Formula	Method	Remark	Predicted Tauc bandgap E_g [eV]
amorphous In38Sn23W23Zn16 oxide	ML-r²SCAN with HSE06's shift	a learned potential made the glass; this method failed a lab check	3.40
a-La0.56Ba0.4B0.04O1.3	ML-r²SCAN with HSE06's shift	a learned potential made the glass; this method failed a lab check	4.34
amorphous Ba48Hf34Si18 oxide	ML-r²SCAN with HSE06's shift	a learned potential made the glass; this method failed a lab check	5.38
a-Si0.83Li0.09B0.08O1.82	ML-r²SCAN with HSE06's shift	a learned potential made the glass; this method failed a lab check	7.71
amorphous hafnium aluminum silicon oxynitride (Al/(Hf+Al+Si) = 0.4, Si/(Hf+Al+Si) = 0.14, N/(N+O) = 0.6)	ML-r²SCAN with HSE06's shift	a learned potential made the glass; this method failed a lab check	3.63
amorphous hafnium silicon zirconium oxynitride (Si/(Hf+Si+Zr) = 0.36, Zr/(Hf+Si+Zr) = 0.1, N/(N+O) = 0.19)	ML-r²SCAN with HSE06's shift	a learned potential made the glass; this method failed a lab check	4.28
amorphous Ge44As20Se18Te18	ML-r²SCAN with HSE06's shift	a learned potential made the glass; this method failed a lab check	0.52
amorphous Al62W38 oxynitride with 6% N	ML-r²SCAN with HSE06's shift	a learned potential made the glass; this method failed a lab check	4.11